F-43m SiGe(110) on I-42d CuGaSe2(101) was studied in ML-r²SCAN+rVV10 with HSE06 band edges, where its valence-band offset (SiGe minus CuGaSe$_2$) equals 0.64 eV.
The (101) surface of YOsCu (Imma) was studied in ML-DFT-r2SCAN, where its vacuum work function equals 2.80 eV.
Na$_2$Ir(OH)$_6$ (#2) was studied in ML-DFT-HSE06, where its clamped-ion dielectric permittivity ε(∞) equals 2.88.
melt-quenched amorphous 77.3SiO$_2$-12.9Na$_2$O-9.8B$_2$O$_3$ (mol%) was studied in ML-r²SCAN+rVV10 (remark: a learned potential made the glass), where its modulus of elasticity in tension equals 48.8 GPa.
a HfW$_2$/ZnO(0001) Schottky contact was studied in ML-r²SCAN with HSE06 band edges (remark: this method failed a lab check), where its Φ$_{Bn}$ equals -0.36 eV.
CoGa on ZnO(000-1) was studied in ML-r²SCAN with HSE06 band edges (remark: this method failed a lab check), where its Φ$_{Bn}$ equals -0.25 eV.
a film of cubic TmIn$_3$(111) on orthorhombic Pt$_3$Ge$_2$(001) was studied in ML-r²SCAN+rVV10 (remark: this method failed a lab check), where its work per unit area to separate the interface into two free surfaces equals 2.17 J/m^2.
ZrAu2ZnAl4 (Cm) was studied in ML-DFT-r2SCAN, where its modulus of elasticity in shear equals 57 GPa.
Within ML-r²SCAN+rVV10, a (3 1 1)-oriented surface of AcNp$_2$O$_8$ (#12) is found to have a specific surface energy of 0.65 J/m^2.
LiHoIn$_{10}$S$_{10}$ (#146) was studied in ML-rev-vdW-DF2, where its E$_f$ equals -0.73 eV/atom.
Within ML-r²SCAN with HSE06 band edges, a TaRu/6H-SiC(000$\bar{1}$) Schottky contact (remark: this method failed a lab check) is found to have a Φ$_{Bn}$ of 1.01 eV.
Within ML-r²SCAN+rVV10 with HSE06 band edges, a substitutional Si impurity at the P site (Si$_{\mathrm{P}}$) in In$_4$NP$_3$ (#38) (remark: further charges may be stable) is found to have a (0/−1) acceptor level above the valence band of 0.16 eV.